Machine-learning estimates, not calculations

| formula | functional | remark | work of separation [J/m²] |
|---|---|---|---|
| Cmcm Nb2B3(010) on Im-3m W(100) | ML-predicted r2SCAN+rVV10 | - | 7.6 |
| I-42d CuGaSe2(101) on F-43m BeS(110) | ML-predicted r2SCAN+rVV10 | - | 0.2 |
| Ta₂C(10-10) deposited on AlGaN₂(110) [wurtzite (10-10)] | ML-predicted r2SCAN+rVV10 | this method failed a lab check: work of separation | 4.5 |
| PdTe₂(0001) deposited on RbDyS₂(0001) | ML-predicted r2SCAN+rVV10 | this method failed a lab check: work of separation | 0.3 |
| Pm-3n V3Si(111) on P63/mmc AuSn(0001) | ML-predicted r2SCAN+rVV10 | - | 3.3 |
| PtAl(100) deposited on K₂PtCl₄(001) | ML-predicted r2SCAN+rVV10 | this method failed a lab check: work of separation | 0.3 |
| Pmmn Ag3Sn(100) on Pnnm CuSe2(010) | ML-predicted r2SCAN+rVV10 | - | 0.9 |
| hexagonal Co(0001) deposited on NbGe₂(10-10) | ML-predicted r2SCAN+rVV10 | - | 3.3 |
| monoclinic Ga₂O₃(100) deposited on CuAlTe₂(001) | ML-predicted r2SCAN+rVV10 | - | 0.2 |
| Cu(001) on NaCl(110) | ML-predicted r2SCAN+rVV10 | this method failed a lab check: a work of adhesion's change between two substrates | 0.6 |
| ZrTe(11-20) deposited on SnO₂(100) | ML-predicted r2SCAN+rVV10 | this method failed a lab check: work of separation | 2.6 |
| TaSb₂(10-1) deposited on Nb₅Te₄(110) | ML-predicted r2SCAN+rVV10 | - | 0.7 |
| Pt₂Si(101) deposited on KSmS₂(0001) | ML-predicted r2SCAN+rVV10 | this method failed a lab check: work of separation | 0.5 |
| Pt₂Si(112) deposited on LiNbO₂(0001) | ML-predicted r2SCAN+rVV10 | this method failed a lab check: work of separation | 1.2 |
| Rb₂Te(111) deposited on Ca₂Pt₃O₈(0001) | ML-predicted r2SCAN+rVV10 | - | 1 |
| IrSi(011) deposited on RbSmS₂(0001) | ML-predicted r2SCAN+rVV10 | this method failed a lab check: work of separation | 0.4 |
| BaCO₃(101) deposited on ZnO(11-20) | ML-predicted r2SCAN+rVV10 | - | 0.7 |
| TaMoN(001) deposited on Tc(10-10) | ML-predicted r2SCAN+rVV10 | - | 3 |
| cubic TaN(100) deposited on ZnSe₂(100) | ML-predicted r2SCAN+rVV10 | this method failed a lab check: work of separation | 1.7 |
| TlAgTe(001) deposited on cubic GeTe(111) | ML-predicted r2SCAN+rVV10 | - | 0.6 |
| Re(0001) deposited on CaF₂(110) | ML-predicted r2SCAN+rVV10 | this method failed a lab check: work of separation | 0.5 |
| P6/mmm YGa2(0001) on P63/mmc YSF(0001) | ML-predicted r2SCAN+rVV10 | this method failed a lab check: work of separation | 1.5 |
| P6/mmm ScB2(0001) on I41/a CaWO4(001) | ML-predicted r2SCAN+rVV10 | this method failed a lab check: work of separation | 2 |
| PtSi(011) deposited on AgBr(111) | ML-predicted r2SCAN+rVV10 | this method failed a lab check: work of separation | 1 |
| Pm-3m VTc(111) on Cmcm BaPdS2(110) | ML-predicted r2SCAN+rVV10 | this method failed a lab check: work of separation | 2.4 |
| V₃Sb(110) deposited on ZnTe(110) | ML-predicted r2SCAN+rVV10 | this method failed a lab check: work of separation | 2.8 |
| Pt(100) deposited on NdGa₂(10-11) | ML-predicted r2SCAN+rVV10 | - | 4.4 |
| Pm-3m YZn(110) on C2/m CuAl(11-2) | ML-predicted r2SCAN+rVV10 | - | 2.8 |
| WC(11-20) deposited on SiSe₂(100) | ML-predicted r2SCAN+rVV10 | this method failed a lab check: work of separation | 1.8 |
| Ca₂V₂O₇(100) deposited on BaTe(100) | ML-predicted r2SCAN+rVV10 | - | 1 |
| PaN(111) deposited on LaLuO₃(001) | ML-predicted r2SCAN+rVV10 | this method failed a lab check: work of separation | 2.2 |
| Li₂S(110) deposited on V₂MoO₈(010) | ML-predicted r2SCAN+rVV10 | - | 1.2 |